Calculated results with some random noise added

At the approximate hybrid DFT (HSE06) level, a N atom occupying an O lattice site next to a Ti atom occupying a Hf lattice site in monoclinic hafnium dioxide in No. 14 (remark: the host may rearrange around N_O–Ti_Hf(+5)) shows an E_c − ε(3+/5+) of 4.78 eV.
At the approximate hybrid DFT (HSE06) level, Pt on Si's site next to Sb on Si's site in diamond cubic Si in Fd-3m (remark: at or just beyond a band edge in HSE06) shows an ε(+/2+) − E_v of 0.46 eV.
At the approximate hybrid DFT (HSE06) level, As on Si's site next to O on C's site in 4H-SiC in P63mc shows a complex binding energy (neutral pair from neutral constituents, positive means attraction) of 2.29 eV.